The following values are all machine-learning estimates of the named functional's results, rather than calculations or measurements. Some random noise has been added.

Evaluating the interfacial segregation energy (energy at the preferred interface site, taking the semiconductor interior as zero) for an extra cobalt atom between lattice sites at the junction of V (bcc) and Si(110) (remark: an idealized interface) with ML-predicted r2SCAN meta-GGA gives about -2.2 eV.
We report the ML-predicted r2SCAN meta-GGA relaxed interfacial work of separation for Cr(110) on rock salt-type TaN(001) with carbon at a coverage of 0.60 ML trapped beneath the film (remark: not checked against measurements) as about 3.53 J/m2.
Using ML-predicted r2SCAN meta-GGA, we find that the relaxed work of separation (cost per unit area of detaching the film, with the impurity on the more favourable face) for the Cu(001)/Mo$_2$C(111) stack with oxygen at 6.1 atoms per nm² between the layers (remark: not checked against measurements) is 1.3 J/m2.
Estimated segregation energy (energy change on moving the dopant from inside the semiconductor to its most stable interface site) for a single platinum interstitial at the Nb$_3$Ge/Si(111) interface (remark: an idealized interface) (ML-predicted r2SCAN meta-GGA): about -1.7 eV.
